Machine-learning estimates, not calculations

- P63/mmc Be(10-10) on P41212 TeO2(101): ML-r²SCAN+rVV10 (remark: this method failed a lab check: work of separation) interfacial work of separation 1.7 J m-2
- I4/mmm In(101) on I-42d CuAlS2(101): ML-r²SCAN+rVV10 (remark: this method failed a lab check: work of separation) interfacial work of separation 0.7 J m-2
- TlBiTe2 (0001) [R-3m] covered by NbRu (101) [P4/mmm]: ML-r²SCAN+rVV10 (remark: this method failed a lab check: work of separation) interfacial work of separation 1.7 J m-2
- I41/amd MoB(001) on P63/mmc AuSn(10-10): ML-r²SCAN+rVV10 interfacial work of separation 1.8 J m-2
- NbIr (100) [P4/mmm] covered by SmRh (110) [Pm-3m]: ML-r²SCAN+rVV10 interfacial work of separation 3.8 J m-2
- Pt (111) [Fm-3m] covered by Ho (10-10) [P63/mmc]: ML-r²SCAN+rVV10 interfacial work of separation 5.1 J m-2
- Zr3Te (100) [I-4] covered by Ta2C (0001) [P-3m1]: ML-r²SCAN+rVV10 interfacial work of separation 3.4 J m-2
- P6222 NbSi2(0001) on P-4m2 InGaAs2(001) [zincblende (100)]: ML-r²SCAN+rVV10 (remark: this method failed a lab check: work of separation) interfacial work of separation 1.7 J m-2
- InAs (110) [F-43m] covered by Cu2ZnSiTe4 (110) [I-42m]: ML-r²SCAN+rVV10 interfacial work of separation 0.7 J m-2
- P63/mmc Dy(10-11) on I4/mmm TiAl3(112): ML-r²SCAN+rVV10 interfacial work of separation 2.5 J m-2
- P4/nmm AcOCl(001) on Fd-3m MgRh2O4(100): ML-r²SCAN+rVV10 interfacial work of separation 1.6 J m-2
- Cs2P3 (111) [Fmmm] covered by NbN (100) [Fm-3m]: ML-r²SCAN+rVV10 (remark: this method failed a lab check: work of separation) interfacial work of separation 0.7 J m-2